Within ML-r2SCAN, SrGeCl [R-3m] is found to have an E(VB) − E(VB−1) of 0.298 eV. Within ML-r2SCAN, NiFe15Sn16 [Fm-3m] is found to have a maximum magnetic moment on an individual atom of 2.90 μ_B. Zr4Co3Cu [Pm] was studied in ML-r2SCAN, where its elastic constant C66 equals 55.9 GPa. Sc4Cd2B [I4_1/amd] was studied in ML-r2SCAN, where its magnetization M equals 0.009 μ_B/atom. Within ML-r2SCAN+rVV10, KUNbO6 [P312] is found to have a m*_DOS (electrons) of 32 mₑ. SrY3Au2 [Pmc21] was studied in ML-r2SCAN, where its minimum unscreened plasma energy over polarizations equals 1.62 eV. Within ML-r2SCAN+rVV10 with HSE06 band edges, a Ti_Al center in Zn3Al2S6 [Cm] (under the most favorable growth conditions for the defect) (remark: further charges may be stable) is found to have a formation energy E_f of the defect with charge -1 for a Fermi level at the top of the valence band of 4.03 eV. SrGeWO6 [C2/c] was studied in ML-r2SCAN, where its bandgap pressure coefficient αP equals 10 meV/GPa.